Properties predicted by machine learning for materials that may not exist (not simulated directly).

Y9Mg5Pt4 (#123) by ML-r2SCAN meta-GGA → (ρλ)_max (worst transport axis) 31.8 ×10⁻¹⁶ Ω m²